Surrogate-model predictions

Compound, Space group, System, Theory, Result
antiferrodistortive TiSrO3, -, defect pair of a Zn dopant on a Ti site and a W dopant on a Sr site (Zn_Ti–W_Sr), surrogate HSE06, binding energy for W_Sr^+2 + Zn_Ti^-2 -> (W_Sr-Zn_Ti)^0 (isolated defects minus complex) 0.37 eV
monoclinic ZrO2, No. 14, defect pair of a Mo dopant on a Zr site and a C dopant on an O site (Mo_Zr–C_O), estimated HSE06, binding energy for C_O^-2 + Mo_Zr^0 -> (C_O-Mo_Zr)^-2 (isolated defects minus complex) 0.54 eV
zinc-blende ZnTe, -, defect pair of a Ni interstitial and a Sn dopant on a Zn site (Ni_i–Sn_Zn), ML-estimated HSE06, binding energy for neutral defects (isolated defects minus complex) 0.31 eV
2H-WS2, No. 194, defect pair of the W vacancy and a Cl dopant on a S site (V_W–Cl_S), estimated HSE06, binding energy for neutral defects (isolated defects minus complex) 2.65 eV
c-Si, -, defect pair of a Na interstitial and a Na interstitial (Na_i–Na_i), surrogate HSE06, binding energy for EF at the CBM (isolated defects minus complex) -0.03 eV
rutile (TiO2), -, defect pair of a C interstitial and a Nb dopant on a Ti site (C_i–Nb_Ti), estimated HSE06, binding energy for Nb_Ti^+1 + C_i^-1 -> (Nb_Ti-C_i)^0 (isolated defects minus complex) 0.24 eV
α-GaN, -, defect pair of a Na interstitial and a F dopant on a N site (Na_i–F_N), surrogate HSE06, binding energy for neutral defects (isolated defects minus complex) 0.44 eV
β-Ga2O3, No. 12, defect pair of a H interstitial and a Mo dopant on a Ga site (H_i–Mo_Ga), estimated HSE06, binding energy for Mo_Ga^+3 + H_i^+1 -> (Mo_Ga-H_i)^+4 (isolated defects minus complex) -0.99 eV
beta-Si3N4, No. 176, defect pair of a Na interstitial and a S dopant on a N site (Na_i–S_N), ML-predicted HSE06, binding energy for S_N^-1 + Na_i^-1 -> (S_N-Na_i)^-2 (isolated defects minus complex) 1.19 eV
wurtzite AlN, No. 186, defect pair of a K interstitial and a Mg dopant on an Al site (K_i–Mg_Al), ML-HSE06, binding energy for EF at the CBM (isolated defects minus complex) 0.63 eV
monoclinic HfO2, P21/c, Mg on Hf's site next to interstitial Na, ML-predicted HSE06, binding energy for Mg_Hf^-2 + Na_i^+1 -> (Mg_Hf-Na_i)^-1 (isolated defects minus complex) 1.23 eV
MgO, No. 225, defect pair of a H interstitial and a Cl dopant on an O site (H_i–Cl_O), ML-HSE06, binding energy for EF at the CBM (isolated defects minus complex) 0.79 eV